Machine-learning estimates for materials that may not exist (not calculations):

| formula | symmetry | case | functional | remark | result |
|---|---|---|---|---|---|
| solid solution of phosphorus in aluminum at a temperature of 450 K | - | - | ML-DFT (r2SCAN) | - | ΔG_seg at grain boundaries -0.61 eV |
| In0.0625Ga0.9375As0.5P0.5/Al0.375Ga0.625As on In0.0625Ga0.9375As(001) | - | - | ML-HSE06 with spin–orbit coupling | this method failed a lab check | electron barrier from In0.0625Ga0.9375As0.5P0.5 into Al0.375Ga0.625As 0.10 eV |
| trigonal Sc2VRu3 | P-3m1 | - | ML-DFT (r2SCAN) | - | modulus of rigidity 88 GPa |
| Ba4B11O20F | P-6 | - | ML-hybrid DFT (HSE06) | - | high-frequency dielectric constant ε_∞ 2.65 |
| Pt (111)/LiCl (110) stack | - | - | ML-r2SCAN+rVV10 with HSE06 band edges | - | n-type Schottky barrier 4.67 eV |
| β-Ga2O3/β-(Al0.625Ga0.375)2O3 heterostructure, pseudomorphic on β-Al1.5In0.5O3(001) | - | - | an ML model of a dielectric-dependent hybrid with spin–orbit coupling | this method failed a lab check | hole barrier from β-Ga2O3 into β-Al1.25Ga0.75O3 0.18 eV |
| AuRhSb | Pnma | (100) surface | ML-DFT (r2SCAN) | - | surface formation energy 0.77 J/m^2 |
| monoclinic Eu2SnS4 | P2_1/m | europium vacancy migration, ion charge: 2, path: the easiest | ML-HSE06 on a learned potential's paths | - | migration energy ΔE_m 1.17 eV |
| rhombohedral GeNb2O6 | R3 | - | ML-DFT (r2SCAN) | - | hole mass 4.5 m0 |
| rhombohedral Na4B4Pb2S3O9 | R-3 | - | ML-DFT (r2SCAN) | - | static dielectric constant 11.8 |
| (11-22)-oriented hexagonal BaPdH3 surface | P6_3/mmc | - | ML-r2SCAN+rVV10 | - | surface formation energy 0.67 J/m^2 |
| orthorhombic Ba3Fe2Si3 | Cmcm | Fe_Si + Si_Fe antisite pair, charge: 0 | ML-DFT (r2SCAN) | - | energy cost of swapping two nearby atoms 1.50 eV |
| BiOF (001)/LiF (100) stack | - | - | ML-r2SCAN+rVV10 with HSE06 band edges | - | hole barrier from BiOF into LiF 1.83 eV |
| Hf2Ga on an InGaAs2 (110) substrate | - | - | ML-DFT (r2SCAN) | - | interfacial energy 0.23 J/m^2 |
| rhombohedral Zn3Al2Te6 | R3 | calculated at 300 K | ML-r2SCAN+rVV10 | - | phonon thermal conductivity of the isotopically pure crystal 5.0 W/m·K |
| Mg49Ga4Co4Ag7 | Immm | - | ML-DFT (r2SCAN) | - | Drude plasma energy ħΩ_p 3.33 eV |
| Zn5TeSe4 | P1 | - | ML-r2SCAN+rVV10 | - | hole mass 0.65 m0 |
| KNbO3/Ba0.5Ca0.5HfO3 on KTaO3(001) | - | - | an ML model of a dielectric-dependent hybrid with spin–orbit coupling | this method failed a lab check | hole barrier from KNbO3 into Ba0.5Ca0.5HfO3 0.36 eV |
| monoclinic HfSe3 (hafnium triselenide) | P2_1/m | selenium vacancy migration, path: the easiest | ML-r2SCAN+rVV10 on a learned potential's paths | - | migration energy ΔE_m 1.30 eV |
| tetragonal ordered Cs0.5Rb0.5Pb | I4_1/acd | - | ML-r2SCAN+rVV10 | - | static dielectric constant 14.9 |
| monoclinic RaSr5O6 | C2/m | - | ML-DFT (r2SCAN) | without LO-TO splitting | highest optical phonon frequency at Γ 427 1/cm |
| rhombohedral RbSmTe2 | R-3m | - | ML-DFT (r2SCAN) | - | clamped-ion permittivity ε_∞ computed with the r2SCAN functional 5.85 |
| BaCuZn | I41md | (310) surface | ML-DFT (r2SCAN) | - | surface formation energy 0.58 J/m^2 |
| tetragonal Sr2Al7Si | P-4m2 | - | ML-DFT (r2SCAN) | - | estimated E_g 0.00 eV |